compound	symmetry	case	method	remark	transition level above valence band (0/-1) [eV]
orthorhombic dibarium germanate	Pnma, No. 62	N_O center	ML-r2SCAN with HSE06 band edges	further charges may be stable	2.66
Zr3Pt7O20	Cmmm	Pt vacancy	ML-hybrid DFT (HSE06)	further charges may be stable	0.48
tetragonal copper aluminum dioxide	I-42d, No. 122	Cu_Al center	ML-hybrid DFT (HSE06)	further charges may be stable	0.70
monoclinic CdSiAsP	Cc, No. 9	Pa_Cd center	ML-hybrid DFT (HSE06)	further charges may be stable	1.88
tetragonal Li9Ag3As4	I-42m, No. 121	v_As center	ML-DD-RSH-CAM	further charges may be stable	0.98
Mg8SbAs7	F-43m	interstitial As	ML-hybrid DFT (HSE06)	further charges may be stable	0.93
rhombohedral HgAl4As4Se	R3m, No. 160	Be_Al center	ML-hybrid DFT (HSE06)	further charges may be stable	0.08
Ag2Ga2SeS3	C2	V on Ga's site	ML-hybrid DFT (HSE06)	further charges may be stable	1.94
SiP2	Pbam	S on P's site	ML-DD-RSH-CAM	further charges may be stable	1.89
orthorhombic ordered LiGe0.5Si0.5S2	Pmn21, No. 31	Li_Si center	ML-r2SCAN with HSE06 band edges	further charges may be stable	0.80
tetragonal Li4UO5	I4/m, No. 87	N_O center	ML-r2SCAN with HSE06 band edges	further charges may be stable	1.69
Li3Ca2NpS6	C2/m	N on S's site	ML-hybrid DFT (HSE06)	further charges may be stable	0.83